Learned estimates of DFT results for known or invented materials (not simulated directly):

Formula  Symmetry  Theory  Remark  Result
tetragonal Ir2NbTa5  P-4m2  ML-DFT (r2SCAN)  -  K0 257 GPa
In0.4375Ga0.5625As0.5Sb0.5/In0.25Ga0.75As0.25Sb0.75 heterostructure, pseudomorphic on InP0.6875Sb0.3125(001)  -  ML-HSE06+SOC  this method failed a lab check  conduction-band edge of In0.25Ga0.75As0.25Sb0.75 above that of In0.4375Ga0.5625As0.5Sb0.5 0.17 eV